Crystal & Space group & Case & Theory & Remark & Result \\
\hline
YCl$_3$ (yttrium chloride) & R$\bar{3}$c & temperature: 300 & ML-r2SCAN+rVV10 & - & mean lattice thermal conductivity with one isotope of each element at 300 K by the Boltzmann equation in r2SCAN 1.24 W/(m K) \\
Cs$_2$Li$_2$Cu$_2$TaVTe$_8$ & P2 & - & ML-r2SCAN+rVV10 & - & bulk modulus 16.5 GPa \\
glassy As$_8$Sb$_{10}$Te$_{12}$Se$_{70}$ & - & - & ML-r2SCAN with HSE06's shift & a learned potential made the glass; this method failed a lab check & predicted Tauc gap 1.10 eV \\
TaNbSeS$_2$ & Imm2 & - & ML-HSE06 & - & predicted band gap 0.00 eV \\